Surrogate-model predictions

## cubic YRh2(111) on a cubic SrTiO3(100) substrate
ML-predicted r²SCAN+rVV10 results
remark: this method failed a lab check: work of separation
work per unit area to separate the interface into two free surfaces: 2.26 J/m^2

## orthorhombic FeSi2(110) on an orthorhombic ZnCl2(100) substrate
ML-predicted r²SCAN+rVV10 results
work per unit area to separate the interface into two free surfaces: 0.91 J/m^2

## trigonal SiTe2(0001) on a tetragonal Ta5Si3(211) substrate
ML-predicted r²SCAN+rVV10 results
work per unit area to separate the interface into two free surfaces: 2.62 J/m^2

## hexagonal Zr5Al3C(0001) on a hexagonal Ta3AlC2(0001) substrate
ML-predicted r²SCAN+rVV10 results
work per unit area to separate the interface into two free surfaces: 4.52 J/m^2

## cubic Cu(100) on a tetragonal CuAlTe2(110) substrate
ML-predicted r²SCAN+rVV10 results
remark: this method failed a lab check: work of separation
work per unit area to separate the interface into two free surfaces: 1.4 J/m^2

## Co(0001)–LaGaO3(100) (orthorhombic perovskite structure) interface
ML-predicted r²SCAN+rVV10 results
remark: this method failed a lab check: a work of adhesion's change between two substrates
reversible work per unit area to separate the interface into two free surfaces: 1.6 J/m^2

## cubic Ir2P(100) on a cubic Si(110) substrate
ML-predicted r²SCAN+rVV10 results
remark: this method failed a lab check: work of separation
work per unit area to separate the interface into two free surfaces: 5.79 J/m^2

## I4/mcm Ta5Ge3(110) on P-62m Pd2Ge(11-21)
ML-predicted r²SCAN+rVV10 results
work per unit area to separate the interface into two free surfaces: 3.72 J/m^2

## I4/mmm TiGa3(101) on Pm-3m PrHg(100)
ML-predicted r²SCAN+rVV10 results
work per unit area to separate the interface into two free surfaces: 2.66 J/m^2

## P63/mmc Ti2GaN(0001) on P42/mnm MgH2(101)
ML-predicted r²SCAN+rVV10 results
remark: this method failed a lab check: work of separation
work per unit area to separate the interface into two free surfaces: 2.75 J/m^2

## Sr(001)–KBr(110) (rock salt structure) interface
ML-predicted r²SCAN+rVV10 results
remark: this method failed a lab check: a work of adhesion's change between two substrates
reversible work per unit area to separate the interface into two free surfaces: 0.29 J/m^2

## hexagonal Ti3Se4(10-10) on a tetragonal Sr4P2O(001) substrate
ML-predicted r²SCAN+rVV10 results
remark: this method failed a lab check: work of separation
work per unit area to separate the interface into two free surfaces: 1.08 J/m^2

## Zr(0001)–W-terminated WC(0001) (tungsten carbide structure) interface
ML-predicted r²SCAN+rVV10 results
remark: this method has passed no lab check, and failed one on pairs that react
reversible work per unit area to separate the interface into two free surfaces: 4.53 J/m^2

## orthorhombic YGe(010) on a hexagonal WSe2(0001) substrate
ML-predicted r²SCAN+rVV10 results
remark: this method failed a lab check: work of separation
work per unit area to separate the interface into two free surfaces: 0.95 J/m^2

## tetragonal SrGa4(112) on a cubic HoAs(100) substrate
ML-predicted r²SCAN+rVV10 results
work per unit area to separate the interface into two free surfaces: 1.08 J/m^2

## Fd-3m LaMg2(110) on R-3m MoB2(10-11)
ML-predicted r²SCAN+rVV10 results
work per unit area to separate the interface into two free surfaces: 3.63 J/m^2